Estimates from a network trained on simulations

an ML model of a learned potential run on a-Si0.57Al0.3Sc0.13O1.785 finished: density = 2.5 g/cm³